ML-r2SCAN gives LiInSeS (I4/mmm) (at 300 K) an isotope-pure lattice thermal conductivity (LTC) of 2.74 W/m-K.